Crystal	Space group	Theory	Result
trigonal ZnGeSO6	P312, No. 149	ML-r²SCAN	vib. free energy (1000 K) -138 meV per atom
tetragonal CaMoO4 (001) deposited on cubic MgTe2 (100)	-	ML-r2SCAN+rVV10 with HSE06 band edges	conduction band offset E_c(film) − E_c(substrate) -0.70 eV
monoclinic Sr2(PO4)I	P21/c, No. 14	ML-r²SCAN	mean acoustic wave velocity 2.50 km s⁻¹
tetragonal NbPt6Co	P4/mmm, No. 123	ML-r²SCAN	shear-wave speed c_s 2.34 km s⁻¹
rhombohedral Y2Rh3Hf	R-3m, No. 166	ML-r²SCAN	imaginary part of the dielectric constant due to interband transitions at 1.25 eV 27.4
monoclinic ErMg9Zn3	Pm, No. 6	ML-r²SCAN	imaginary part of the dielectric constant due to interband transitions at 1.5 eV 40.1
Sr4AgAuO6	Cmcm	ML-r²SCAN	elastic modulus (E) 111 GPa
Ba2Zn17Ga4IrAu4	P-3m1	ML-r²SCAN	DOS at the Fermi level 0.303 per eV per atom
hexagonal RhTi3S6	P63/m, No. 176	ML-r²SCAN	vib. free energy (50 K) 44.6 meV per atom
tetragonal MgCuAg2	I-4m2, No. 119	ML-r²SCAN	absorptance averaged over the solar spectrum in the opaque limit 14.4 %
Sr2GdI7	P21/c	ML-r2SCAN+rVV10 shifted to the HSE06 gap	refractive index at 589 nm 2.07
monoclinic Co4B3Pd5Pt14	C2/m, No. 12	ML-r²SCAN	spin polarization P at the Fermi energy -27 %